Task: estimate the ML-r2SCAN result for the (001) surface of Zr3W [P21/m].
Answer: adsorption energy of H2O by r2SCAN -0.88 eV